Estimated by a model fitted to DFT

N on O's site next to interstitial F in rutile SnO2 in P42/mnm was studied in ML-estimated HSE, where its complex binding energy for (N(O)–F(i))^2+ from N(O)^2+ + F(i)^0 (positive if bound) equals 1.84 eV. The La–O complex (La(Hf)–O(i)) in hafnium dioxide in Pca2_1, orthorhombic was studied in estimated HSE, where its complex binding energy for (La(Hf)–O(i))^2+ from La(Hf)^0 + O(i)^2+ (positive if bound) equals 0.88 eV. P on O's site next to interstitial C in alpha-quartz SiO2 in P3221 was studied in surrogate HSE (remark: shallow levels aren't counted), where its triple donor level (2+/3+) above E_v equals 0.17 eV. Within ML-HSE, the Ag–N complex (Ag(Ge)–N(Ge)) in alpha-germanium (remark: shallow levels aren't counted) is found to have an acceptor level (1-/0) above E_v of 0.31 eV. Diffusion of Si-site Mg via Si vacancies in elemental silicon in Fd-3m, cubic (diamond-cubic, q=+2) was studied in estimated HSE, where its migration barrier equals 1.84 eV. In on Ge's site next to S on O's site in alpha-quartz GeO2 in P3121 was studied in surrogate HSE (remark: shallow levels aren't counted), where its acceptor level (1-/0) above E_v equals 2.66 eV. F migration by the interstitial mechanism in CdTe in F-43m (zinc-blende, charge -1) was studied in ML-r²SCAN, where its migration barrier equals 0.96 eV. Within surrogate HSE, the N–Te complex (N(O)–Te(O)) in zincite (zinc(II) oxide) (remark: shallow levels aren't counted) is found to have a triple donor level (2+/3+) below E_c of 2.2 eV. Within ML-predicted HSE, Co on Si's site next to interstitial H in 4H-SiC in P63mc (remark: shallow levels aren't counted) is found to have an acceptor level (1-/0) below E_c of 1.73 eV. Within ML-HSE, Sc on Mg's site next to interstitial H in MgO in Fm-3m (remark: shallow levels aren't counted) is found to have a transition level (0/2+) above E_v of 4.06 eV. The vacancy–Ga complex (Vac(N)–Ga(i)) in wurtzite gallium(III) nitride was studied in surrogate HSE, where its complex binding energy for (Vac(N)–Ga(i))^3+ from Vac(N)^1+ + Ga(i)^2+ (positive if bound) equals 1.27 eV. Within ML-HSE, the F–C complex (F(O)–C(i)) in monoclinic gallia (remark: shallow levels aren't counted) is found to have a double donor level (1+/2+) above E_v of 2.69 eV. The Ga–Na complex (Ga(Sc)–Na(i)) in cubic scandium(III) oxide in Ia-3, cubic was studied in estimated HSE, where its complex binding energy for (Ga(Sc)–Na(i))^2+ from Ga(Sc)^1+ + Na(i)^1+ (positive if bound) equals 0.15 eV. Diffusion of interstitial As in gallium(III) phosphide in F-43m, cubic (zinc-blende, q=+1) was studied in ML-r²SCAN, where its migration barrier equals 0.72 eV. The Sn–vacancy complex (Sn(Si)–Vac(N)) in beta-trisilicon tetranitride was studied in surrogate HSE (remark: shallow levels aren't counted), where its transition level (1+/3+) above E_v equals 0.14 eV. Within surrogate HSE, the Ag–Ge complex (Ag(Al)–Ge(Al)) in wurtzite aluminium nitride (remark: shallow levels aren't counted) is found to have a transition level (3-/1-) above E_v of 5.54 eV.